Formula, Symmetry, Functional, Static dielectric constant
Mo3ThK2O12, "R3m, #160", ML-r2SCANh, 10.2